Approximate values from a learned model for possibly hypothetical materials (not simulated directly):

## In0.8125Ga0.1875As/AlAs0.6875Sb0.3125 on In0.625Ga0.375As(001)
ML-HSE06 + spin-orbit coupling results
remark: this method failed a lab check
electron barrier from In0.8125Ga0.1875As into AlAs0.6875Sb0.3125: 0.91 eV

## rhenium technetium oxide (ReTcO7) (P-1, #2), (01-1) face
ML-RPBE results
H adsorption energy (RPBE): -0.26 eV

## Nb (Im-3m), dilute Zn solute
ML-r2SCAN results
heat of solution ΔH_sol from the pure element: -0.06 eV

## wurtzite NiO, Pm_Ni
ML-HSE06 results
remark: further charges may be stable; 4f levels left out
(1+/0) charge transition level above the VBM: 2.71 eV

## Y7MnTe7AsS3 (C2/m)
ML-r2SCAN results
remark: without LO-TO splitting
highest-frequency Γ mode without LO–TO splitting: 284 1/cm

## lutetium tantalum chloride (LuTa6Cl18) (Cmc21, #36), (100) face, from the bulk band edges
ML-HSE06 results
IP: 5.74 eV

## yttrium palladium antimonide (Y6PdSb2) (P-62m, #189)
ML-r2SCAN+rVV10 results
estimated band gap E_g: 0.00 eV

## cobalt germanide (Co3Ge4) (C2/m, #12), (310) face
an ML model of the study of adsorption in HSE06 (starting from r2SCAN's structures) results
H2O adsorption energy (HSE06): -0.49 eV

## Rb2FeOF5 (I4mm, #107)
ML-r2SCAN+U results
hole eff. mass: 18.4 m0

## francium niobium sulfide (Fr3NbS4) (Pnma, #62)
ML-r2SCAN+rVV10 results
bulk modulus B_0: 18.0 GPa

## In(SO3)(OH) (P-1, #2), O_i, growth conditions giving the lowest defect formation energy
ML-r2SCAN with HSE06 band edges results
remark: further charges may be stable
defect formation energy E^f for a mid-gap Fermi level: 2.52 eV

## β-AlxIn1−xGaO3 (x = 0.75)/β-InYO3 interface, strained to β-Ga2O3 (−201)
an ML model of a dielectric-dependent hybrid + spin-orbit coupling results
remark: this method failed a lab check
electron barrier from β-Al0.75In0.25GaO3 into β-InYO3: 0.04 eV

## copper gold fluoride (CuAuF6) (P21/c, #14), evaluated at temperature T = 300 K
ML-r2SCAN results
isotopically pure lattice thermal conductivity: 4.7 W/(m K)

## Mg4CrO4N (I4/mmm, #139), V_Cr[0], chromium-rich environment
ML-r2SCAN results
ΔE_f: 4.71 eV

## MnCo2Al5 intermetallic (P4/mmm, #123)
ML-r2SCAN results
estimated band gap E_g: 0.00 eV

## Ta2O5-PbO-HfO2 glass (29.9 mol% Ta2O5 and 28.6 mol% HfO2, balance PbO)
ML-r2SCAN+rVV10 results
remark: a learned potential made the glass
ΔE_f: -2.84 eV/atom

## nickel osmium oxide (NiOsO4) (Cmmm, #65)
ML-r2SCAN results
bulk modulus B_0: 200 GPa

## zinc titanium telluride (ZnTi3Te6) (Pmna, #53)
ML-r2SCAN results
ΔH_f: -0.72 eV/atom

## Rb2Tl2Te2Se (C2/m, #12)
ML-r2SCAN+rVV10 results
bulk modulus B_0: 17.5 GPa

## SrZnF4 (001)/LiAlGe (110), fit 2
ML-r2SCAN+rVV10 with HSE06 band edges results
hole barrier from SrZnF4 into LiAlGe: -6.37 eV

## Sb25Se9Te47W19 glass
ML-r2SCAN results
remark: a learned potential made the glass
static dielectric constant ε_0: 27.4

## Nb2O5-La2O3-Ta2O5 glass (29 mol% La2O3 and 28 mol% Ta2O5, balance Nb2O5)
ML-r2SCAN with HSE06's shift results
remark: a learned potential made the glass; this method failed a lab check
estimated Tauc gap energy E_T: 4.51 eV

## lithium indium telluride (LiInTe2) (I-42d, #122)
ML-HSE06 results
high-frequency dielectric constant ε_∞: 6.16

## In65Si14Te21 glass
ML-r2SCAN results
remark: a learned potential made the glass
static dielectric constant ε_0: 28.4

## nickel telluride (Ni7Te4) (P21212, #18), (001) face
ML-RPBE results
ΔE_OH* (RPBE): 0.77 eV

## Na(110) on Al2O3(01−12) (corundum structure)
ML-r2SCAN+rVV10 results
remark: this method failed a lab check
separation work: 0.76 J/m2

## barium aluminum germanide (Ba3AlGe2) (Pnma, #62), (011) face
ML-r2SCAN results
adsorption energy of OH calculated with the r²SCAN functional: -2.28 eV

## In0.5625Ga0.4375As0.75Sb0.25/GaP1−xSbx (x = 0.75) interface, strained to InAs (001)
ML-HSE06 + spin-orbit coupling results
remark: this method failed a lab check
hole barrier from In0.5625Ga0.4375As0.75Sb0.25 into GaP0.25Sb0.75: -0.24 eV

## V2O5 (Pnma), Ga on V's site
an ML model of the study of a defect (r2SCAN+rVV10, against HSE06's band edges) results
remark: further charges may be stable
ΔE_f of the defect at midgap under optimal growth conditions for its formation: 3.07 eV

## Ga0.1As0.1Sb0.8 glass
ML-r2SCAN+D3 results
remark: a learned potential made the glass
formation energy E_f: -0.06 eV/atom

## barium zinc germanide (BaZn2Ge2) (I4/mmm, #139), (101) face
ML-r2SCAN results
surface energy: 0.77 J/m2

## Ca2Sc6Cu3Sn6As3S14 (R3m, #160)
ML-r2SCAN results
modulus of rigidity: 36.9 GPa